formula	space group	functional	predicted band gap [eV]
triclinic Ba6H21C30N11Cl2	#2	ML-HSE	3.21
orthorhombic KVS2(HPS4)	#61	ML-HSE	2.14
triclinic C20H24N2O6	#2	ML-HSE	3.61
monoclinic Na4CaSi2Te6	#5	ML-HSE	2.70
orthorhombic Al2SnS4	#65	ML-HSE	1.29
TiTlCo2Ag2HgCl12	P1	ML-HSE	2.33
orthorhombic Rb4Au2SiP	#38	ML-HSE	0.86
NaNiPdO4	Imma	ML-HSE	2.02
orthorhombic Ba2LuZn3O6	#25	ML-HSE	0.00
rhombohedral CaTh3Tl6I22	#167	ML-HSE	2.99
Eu6Mn7H26	C2/m	ML-HSE	0.77
Co3(PO4)2	P21/c	ML-HSE	4.57